Estimates from a network trained on simulations for known or invented materials (not calculations):

WSi$_{2}$N$_{4}$ monolayer/Zn (10$\bar{1}$0) by ML-r²SCAN+rVV10 with HSE06 band edges (remark: this method failed a lab check) => electron injection barrier 1.17 eV
SrNb$_{2}$O$_{6}$ (010)/Nb$_{2}$O$_{5}$ (100) heterointerface by ML-r²SCAN+rVV10 with HSE06 band edges => valence band offset ΔE$_{v}$ (positive if lower in Nb$_{2}$O$_{5}$) -0.15 eV
Pt$_{2}$Te$_{3}$ contact to InGaAs$_{2}$ (001) by ML-DFT (r2SCAN) => specific interfacial energy 0.62 J/m2
Ca$_{3}$Po in P4/mmm, No. 123 by ML-DFT (r2SCAN) => Drude plasma energy ħΩ_p 2.75 eV
amorphous Ge$_{36}$Te$_{8}$Se$_{56}$ by ML-r²SCAN+rVV10 (remark: a learned potential made the glass) => per-atom formation energy -0.16 eV per atom
Mg$_{3}$Ge$_{3}$V$_{2}$O$_{12}$ in I2$_{1}$2$_{1}$2$_{1}$, No. 24 by ML-DFT (r2SCAN) => shear modulus 83 GPa
LiMgIrH6 in R3m, (11-20) surface by ML-DFT (r2SCAN) => IP 6.30 eV
Pnma NiGe(101) on P-421m BaTe3(100) by ML-r²SCAN+rVV10 (remark: this method failed a lab check) => ideal work of separation 1.33 J/m2
LiSc$_{7}$Ti$_{7}$InN$_{16}$ in P$\bar{3}$m1, No. 164 by ML-DFT (r2SCAN) => bulk modulus B 223 GPa
Ba$_{2}$Sr$_{2}$Pr$_{2}$Ta$_{2}$SO$_{15}$ in P$\bar{1}$, No. 2 by ML-hybrid DFT (HSE06) (remark: 4f levels left out) => predicted E$_{gap}$ 5.13 eV
Pb$_{3}$Se$_{4}$(100) surface in P4$_{2}$/mbc, No. 135, from the bulk band edges by ML-hybrid DFT (HSE06) => IP 5.22 eV
PdCu$_{3}$ contact to Ge (111) by ML-r²SCAN with HSE06 band edges (remark: this method failed a lab check) => electron injection barrier 0.64 eV
Rh$_{2}$GeSi(112) surface in Cmcm, No. 63 by an ML model of the study of adsorption in HSE06+D4 (starting from r²SCAN's structures) => HSE06-D4 adsorption energy of COOH -1.37 eV
Ba$_{2}$CaAs$_{4}$PbO$_{14}$ in Pnma, No. 62 by ML-DFT (r2SCAN) => enthalpy of formation -2.09 eV per atom
YAuS$_{2}$ in R$\bar{3}$m, No. 166 by ML-r²SCAN+rVV10 (remark: without LO-TO splitting) => highest phonon wavenumber at q = 0 (without LO–TO splitting) 392 cm-1
Fe$_{57}$Co$_{13}$Ta$_{8}$P$_{22}$ glass by ML-DFT (r2SCAN) (remark: a learned potential made the glass) => dens. 8.36 g cm⁻³
solid solution of rhenium in aluminum at a temperature of 700 K by ML-DFT (r2SCAN) => GB segregation free energy -0.29 eV
Pm-3m ZrRh3(110) on Immm Rb2PtS2(001) by ML-r²SCAN+rVV10 (remark: this method failed a lab check) => ideal work of separation 1.04 J/m2
Fe6Ir5Pd in Immm by ML-DFT (r2SCAN) => predicted E$_{gap}$ 0.00 eV
film of Bi (0001) on ζ-Fe2N-structured Mo$_{2}$C (101) by ML-r²SCAN+rVV10 (remark: this method failed a lab check) => ideal work of separation 1.73 J/m2
KNa$_{2}$NiO$_{2}$ in I4/mmm, No. 139 by ML-hybrid DFT (HSE06) => predicted E$_{gap}$ 2.89 eV
Co2FeBi in P-62m, (11-22) surface by an ML model of the study of adsorption in HSE06 (starting from r²SCAN's structures) => HSE06-calculated hydrogen adsorption energy ΔE_H -0.49 eV
film of In (101) on YB$_{6}$ (110), fit 3 by ML-r²SCAN+rVV10 (remark: this method failed a lab check) => ideal work of separation 1.56 J/m2
Sr$_{x}$Pb$_{1-x}$HfO$_{3}$ (x = 0.5)/Ca$_{0.5}$Pb$_{0.5}$Sn$_{0.5}$Ti$_{0.5}$O$_{3}$, coherently strained to (001)-oriented GdScO$_{3}$ by an ML model of a dielectric-dependent hybrid with spin–orbit coupling (remark: this method failed a lab check) => valence band offset ΔE$_{v}$ (positive if lower in Ca$_{0.5}$Pb$_{0.5}$Sn$_{0.5}$Ti$_{0.5}$O$_{3}$) -0.11 eV